These calculated values have been blurred a little, so none is exact.

According to approximate HSE06 hybrid DFT, the trap level E_t − E_v (+1/0) for the W_Hf-N_O complex in ordered Hf0.5Zr0.5O2 (Pc, no. 7, long-range-ordered alloy) (remark: a level of N_O–W_Hf may be missing) equals 3.72 eV.
The approximate HSE06 hybrid DFT data give the trap level E_t − E_v (+2/0) for C_O in hexagonal La2O3 (remark: the host may rearrange around C_O(+2)) as about 2.46 eV.
For Hf on Y's site next to Si on Y's site in cubic Y2O3 (Ia-3), the trap level E_t − E_v (+3/+2) expected from approximate HSE06 hybrid DFT is 0.38 eV.
In this work, the trap level E_t − E_v (0/−1) for the Li_Ga-In_Ga complex in monoclinic Ga2O3 at the approximate HSE06 hybrid DFT level is 1.7 eV.
Note that the approximate PBE0 trap level E_t − E_v (0/−2) for the N_O-N_O complex in rhombohedral perovskite AlLaO3 is 3.1 eV.
